Machine-learning estimates, not calculations

Compound, Theory, Remark, Work of separation per unit area [J/m^2]
cubic Al(110) on a tetragonal Pr2O2Te(101) substrate, surrogate r²SCAN+rVV10, this method failed a lab check: work of separation, 0.84
trigonal HfTe2(0001) on a rhombohedral TlBiTe2(01-12) substrate, surrogate r²SCAN+rVV10, this method failed a lab check: work of separation, 0.2
cubic ZrB12(110) on a HfO2(010) [Pbca] substrate, surrogate r²SCAN+rVV10, this method failed a lab check: work of separation, 2.74
tetragonal MoO2(101) on a hexagonal WC(11-20) substrate, surrogate r²SCAN+rVV10, -, 4.01
Fm-3m TaN(100) on I4/mmm TiH2(101), surrogate r²SCAN+rVV10, -, 2.2
cubic NiAl(110) on a cubic TiNiSn(110) substrate, surrogate r²SCAN+rVV10, this method failed a lab check: work of separation, 3.82
cubic LaMg3(100) on a cubic TiIr3(100) substrate, surrogate r²SCAN+rVV10, -, 3.83
cubic Au(111) on an orthorhombic LaFeO3(100) substrate, surrogate r²SCAN+rVV10, this method failed a lab check: work of separation, 0.85
cubic Au(110) on a tetragonal AuBr(001) substrate, surrogate r²SCAN+rVV10, this method failed a lab check: work of separation, 0.5
R-3m RbDyO2(10-14) on R-3m NaErS2(0001), surrogate r²SCAN+rVV10, -, 0.7
tetragonal V3S(100) on a cubic Pd(110) substrate, surrogate r²SCAN+rVV10, -, 3.99
I4/mmm ZrH2(101) on I4/m Ti5Te4(100), surrogate r²SCAN+rVV10, -, 0.59